Estimates from a network trained on simulations (not simulated directly).

With ML-r2SCAN, we obtain for ZnGa2 [P21/c] an intensity of the strongest infrared line of 121 km/mol.

With ML-r2SCAN, we obtain for Rb2In5Si3Bi3O19 [Cc] an intensity of the strongest infrared line of 2014 km/mol.

Calculations on Ba2Tl6Zn4Rh3Br15O9 [Cm] with ML-r2SCAN+rVV10 and HSE06 yield an intensity of the strongest infrared line of 1277 km/mol.

Calculations on GaCr(ScO3)2 [R-3] with ML-r2SCAN+U and HSE06 yield an intensity of the strongest infrared line of 2844 km/mol.

With ML-r2SCAN+rVV10 and r2SCAN, we obtain for La3AgSnTe7As6Se9 [Cc] an intensity of the strongest infrared line of 940 km/mol.

With ML-r2SCAN, we obtain for YScO3 [Cmmm] an intensity of the strongest infrared line of 1176 km/mol.

With ML-r2SCAN, we obtain for HgZnS2 [Pna21] an intensity of the strongest infrared line of 260 km/mol.

With ML-r2SCAN+rVV10 and r2SCAN, we obtain for CuAlI4 [I-4] an intensity of the strongest infrared line of 380 km/mol.

Calculations on SrIn2F8 [C2/m] with ML-r2SCAN yield an intensity of the strongest infrared line of 544 km/mol.

Calculations on Al2Tl2Ge5S12 [Cmcm] with ML-r2SCAN+rVV10 and r2SCAN yield an intensity of the strongest infrared line of 934 km/mol.

With ML-r2SCAN, we obtain for CaBeAsF [P4/nmm] an intensity of the strongest infrared line of 813 km/mol.

With ML-r2SCAN, we obtain for Ir2GeS4 [Pnma] an intensity of the strongest infrared line of 137 km/mol.

Calculations on HoGaO3 [P63cm] with ML-r2SCAN yield an intensity of the strongest infrared line of 1106 km/mol.

With ML-r2SCAN, we obtain for Ho2O2S [P-3m1] an intensity of the strongest infrared line of 1799 km/mol.

Calculations on inverse perovskite Ba3SiO with ML-r2SCAN+rVV10 and r2SCAN yield an intensity of the strongest infrared line of 1047 km/mol.

With ML-r2SCAN+rVV10 and r2SCAN, we obtain for Sb2TeSe2 [R-3] an intensity of the strongest infrared line of 2165 km/mol.

Calculations on ZnP2 [P21/c] with ML-r2SCAN yield an intensity of the strongest infrared line of 56 km/mol.

With ML-r2SCAN, we obtain for MgRh2SnN4 [I-42m] an intensity of the strongest infrared line of 3352 km/mol.

Calculations on Na2TeCl6 [P21/c] with ML-r2SCAN+rVV10 and r2SCAN yield an intensity of the strongest infrared line of 451 km/mol.

Calculations on SrBr2 [P-3m1] with ML-r2SCAN+rVV10 and r2SCAN yield an intensity of the strongest infrared line of 246 km/mol.

With ML-r2SCAN, we obtain for Rb5La4Ge4O16F [I-4] an intensity of the strongest infrared line of 3280 km/mol.

Calculations on KMgBeH5 [I4/mmm] with ML-r2SCAN yield an intensity of the strongest infrared line of 3058 km/mol.

With ML-r2SCAN and HSE06, we obtain for RaPdO3 [P63/mmc] an intensity of the strongest infrared line of 1598 km/mol.

With ML-r2SCAN, we obtain for ScBO3 [C2/c] an intensity of the strongest infrared line of 1055 km/mol.